* TaVO5 (100)/tetragonal HfO2 (001): ML-r²SCAN+rVV10 with HSE06 band edges valence band offset ΔEv (positive if lower in HfO2) -0.31 eV
* PtO2 (110)/Ca2Pt3O8 (0001): ML-r²SCAN+rVV10 with HSE06 band edges valence band offset ΔEv (positive if lower in Ca2Pt3O8) -0.11 eV
* KZnF3 (100)/SrTiN2 (001): ML-r²SCAN+rVV10 with HSE06 band edges valence band offset ΔEv (positive if lower in SrTiN2) -3.36 eV
* Ge4As2Te7 (0001)/rhombohedral InSe (0001): ML-r²SCAN+rVV10 with HSE06 band edges valence band offset ΔEv (positive if lower in InSe) 1.13 eV
* KSmS2 (10-14)/LiZnN (110): ML-r²SCAN+rVV10 with HSE06 band edges (remark: 4f levels left out) valence band offset ΔEv (positive if lower in LiZnN) -1.06 eV
* CaO (100)/Na2S (110): ML-r²SCAN+rVV10 with HSE06 band edges valence band offset ΔEv (positive if lower in Na2S) -0.31 eV
* ZrSe2 (0001)/Sr2SnS4 (100), coincidence cell 2: ML-r²SCAN+rVV10 with HSE06 band edges valence band offset ΔEv (positive if lower in Sr2SnS4) 0.21 eV
* P63mc AlN(11-20) on Cmc21 HfGeTe4(010): ML-r²SCAN+rVV10 with HSE06 band edges valence band offset ΔEv (positive if lower in HfGeTe4) -1.89 eV
* LaCuOS (101)/AgAlS2 (101): ML-r²SCAN+rVV10 with HSE06 band edges valence band offset ΔEv (positive if lower in AgAlS2) 0.99 eV
* AlInN2 (100) [wurtzite (11-20)]/Ge (110): ML-r²SCAN+rVV10 with HSE06 band edges valence band offset ΔEv (positive if lower in Ge) -1.90 eV
* TlInSe2 (100)/Cu2CdSiSe4 (010): ML-r²SCAN+rVV10 with HSE06 band edges valence band offset ΔEv (positive if lower in Cu2CdSiSe4) -0.24 eV
* V2Se9 (110)/NaErS2 (10-14): ML-r²SCAN+rVV10 with HSE06 band edges (remark: 4f levels left out) valence band offset ΔEv (positive if lower in NaErS2) 0.49 eV
* trigonal Pr2O3 (01-11)/trigonal SiO2 (10-11), coincidence cell 2: ML-r²SCAN+rVV10 with HSE06 band edges (remark: 4f levels left out) valence band offset ΔEv (positive if lower in SiO2) 1.79 eV
* Pmc21 AlInN2(100) [wurtzite (11-20)] on P63mc ZnO(10-10): ML-r²SCAN+rVV10 with HSE06 band edges valence band offset ΔEv (positive if lower in ZnO) 0.91 eV
* CaO (100)/RbMnF3 (100): ML-r²SCAN+rVV10 with HSE06 band edges valence band offset ΔEv (positive if lower in RbMnF3) 0.31 eV
* cubic ZnS (110)/cubic ZrO2 (111): ML-r²SCAN+rVV10 with HSE06 band edges valence band offset ΔEv (positive if lower in ZrO2) 1.67 eV
* InP (111)A/Bi2Te2Se (0001), coincidence cell 2: ML-r²SCAN+rVV10 with HSE06 band edges valence band offset ΔEv (positive if lower in Bi2Te2Se) 0.65 eV
* F-43m TmNiSb(110) on Fm-3m Xe(100): ML-r²SCAN+rVV10 with HSE06 band edges (remark: 4f levels left out) valence band offset ΔEv (positive if lower in Xe) 5.13 eV
* CdSiAs2 (101)/trigonal SiO2 (10-10): ML-r²SCAN+rVV10 with HSE06 band edges valence band offset ΔEv (positive if lower in SiO2) 3.82 eV
* BiOCl (001)/CaZnF4 (101), coincidence cell 2: ML-r²SCAN+rVV10 with HSE06 band edges valence band offset ΔEv (positive if lower in CaZnF4) 0.82 eV
* MoO3 (100)/Rb2PtS2 (011), coincidence cell 2: ML-r²SCAN+rVV10 with HSE06 band edges valence band offset ΔEv (positive if lower in Rb2PtS2) -2.47 eV
* RbH (100)/ZnP2 (001): ML-r²SCAN+rVV10 with HSE06 band edges valence band offset ΔEv (positive if lower in ZnP2) -0.85 eV
* Sr3BiN (110)/Mg3P2 (110): ML-r²SCAN+rVV10 with HSE06 band edges valence band offset ΔEv (positive if lower in Mg3P2) 1.68 eV
* Ba2SnO4 (001)/Li2O (111): ML-r²SCAN+rVV10 with HSE06 band edges valence band offset ΔEv (positive if lower in Li2O) -0.21 eV